Predictions of a model fitted to DFT for known or invented materials (not first-principles results)

non-crystalline As0.13Sb0.07Te0.68Se0.12 | ML-r²SCAN+rVV10 (remark: a learned potential made the glass) | density: 5.54 g/cm³
non-crystalline Si0.51Hf0.31Sc0.18O1.91 | ML-r²SCAN+rVV10 (remark: a learned potential made the glass) | formation energy: -3.31 eV/atom
SrMg3Ir in P4/nmm, (001) surface | ML-DFT (r2SCAN) | work function: 2.70 eV
BaC2 (barium acetylide) in #140, carbon vacancy hopping, path: the easiest | ML-r²SCAN on a learned potential's paths | migration barrier: 1.11 eV